crystal & symmetry & case & method & remark & result \\
\hline
Li3Zr(SO4)F5·H2O & P21/c, #14 & - & ML-HSE & - & estimated electronic band gap 7.23 eV \\
melt-quenched amorphous Si0.7Ta0.24Ti0.06O1.08N0.69 & - & - & an ML model of a learned potential & - & density 4.08 g/cm³ \\
interface of In0.8125Al0.1875As0.8125P0.1875 with ZnMgSe (Zn fraction 0.0625) on a (001) GaSb substrate & - & - & ML-HSE06 + SOC & this method failed a lab check & VBO (In0.8125Al0.1875As0.8125P0.1875 relative to Zn0.0625Mg0.9375Se) 1.51 eV \\
Bi6O8Se & R-3 & (0001) surface & ML-r²SCAN & - & γ_surf 0.17 J/m2 \\
Ba6Ni2Ge3Pd3 & Pnma & Ge and Ni on each other's sites, charge: 0 & ML-r²SCAN & - & formation energy of a pair of neighbouring anti-site defects 1.26 eV \\
eta-carbide-type Zn3Zr3O & - & - & ML-r²SCAN & - & bulk modulus K 135 GPa \\
WC (10-10) on La2Pd2O5 (111) & - & - & ML-r2SCAN+rVV10 & this method failed a lab check & work of interfacial separation 2.16 J/m2 \\
Mo2Gd2C3(131) surface & C2/m, #12 & - & ML-r²SCAN & - & γ_surf 1.67 J/m2 \\
AgBaLi(150) surface & Cmcm, #63 & - & ML-r²SCAN & - & γ_surf 0.44 J/m2 \\
Ga3SbP2 & Imm2 & - & ML-HSE & - & estimated electronic band gap 1.30 eV \\
MgSi2O5 & Cmcm, #63 & - & ML-r²SCAN & - & ε∞ 2.75 \\
ordered Mg0.5Zn1.5Hf & P4/mmm, #123 & - & ML-r²SCAN & - & ΔEf -0.17 eV/atom \\
monolayer ZrNCl contacted by Td-WTe2 & - & - & ML-r2SCAN+rVV10 with HSE06 band edges & this method failed a lab check & Schottky barrier height for electrons 0.21 eV \\
Mo3Ga/AlGaAs2 (110) contact & - & - & ML-r²SCAN & - & interface energy 1.55 J/m2 \\
HgCu2SiO2S2(100) surface & C2, #5 & - & ML-r²SCAN & - & E_vac − E_VBM 5.00 eV \\
Zn2SnSiAs4 & I-4 & - & ML-r²SCAN & - & static εr 14.1 \\